# Output of a DFT surrogate for known or invented materials (not first-principles results)

At the ML-r2SCAN level, GaMgTe (P2_1/c) (at 300 kelvin) shows an isochoric heat capacity of 1.37 MJ/(m³ K).